Neural-network predictions for possibly hypothetical materials (not calculations):

At the ML-r²SCAN+rVV10 with HSE06 band edges level, NiAl(110) on top of SiO₂(100) (rutile type) shows an E_c − E_F at the interface of 2.6 eV.
According to ML-r²SCAN+rVV10 with HSE06 band edges, Cu(001) on BiOCl(001) (matlockite structure) has an E_c − E_F at the interface of -0.2 eV.
At the ML-r²SCAN+rVV10 with HSE06 band edges level, TiN(001) on top of X2 oxyorthosilicate-structured Y₂SiO₅(001) shows an E_c − E_F at the interface of 2.2 eV.
According to ML-r²SCAN+rVV10 with HSE06 band edges, Cu(111) on top of wolframite-structured InTaO₄(010) has an E_c − E_F at the interface of 2.0 eV.
According to ML-r²SCAN+rVV10 with HSE06 band edges, Al₃Sc(111) on top of spinel-structured MgAl₂O₄(001) has an E_c − E_F at the interface of 2.8 eV.
At the ML-r²SCAN+rVV10 with HSE06 band edges level, Pt(001) on top of BaO-terminated cubic perovskite-structured BaZrO₃(001) shows an E_c − E_F at the interface of 2.1 eV.
According to ML-r²SCAN+rVV10 with HSE06 band edges, Mg(0001) on Na2O(111) (antifluorite structure) has an E_c − E_F at the interface of 2.5 eV.
According to ML-r²SCAN+rVV10 with HSE06 band edges, Li(110) on top of rhombohedral trifluoride-structured AlF₃(101̄0) has an E_c − E_F at the interface of 2.2 eV.
According to ML-r²SCAN+rVV10 with HSE06 band edges, RuAl(110) on top of B-type pentoxide-structured Ta₂O₅(100) has an E_c − E_F at the interface of 1.0 eV.
According to ML-r²SCAN+rVV10 with HSE06 band edges, Ag(001) on LiF(110) (rock salt structure) has an E_c − E_F at the interface of 6.0 eV.
At the ML-r²SCAN+rVV10 with HSE06 band edges level, Rh(111) on top of paratellurite-structured TeO₂(100) shows an E_c − E_F at the interface of 2.1 eV.
At the ML-r²SCAN+rVV10 with HSE06 band edges level, Fe(110) on top of orthorhombic perovskite-structured NaTaO₃(120) shows an E_c − E_F at the interface of 0.1 eV.
At the ML-r²SCAN+rVV10 with HSE06 band edges level, Ni(111) on Sc2Si2O7(111) (thortveitite structure) shows an E_c − E_F at the interface of 2.3 eV.
At the ML-r²SCAN+rVV10 with HSE06 band edges level, TiN(001) on top of rutile-structured SnO₂(101) shows an E_c − E_F at the interface of -0.4 eV.
According to ML-r²SCAN+rVV10 with HSE06 band edges, Re(0001) on top of HfO₂(001) (baddeleyite type) has an E_c − E_F at the interface of 1.8 eV.
At the ML-r²SCAN+rVV10 with HSE06 band edges level, Ru(0001) on LiTaO3(11−20) (lithium niobate structure) shows an E_c − E_F at the interface of 1.7 eV.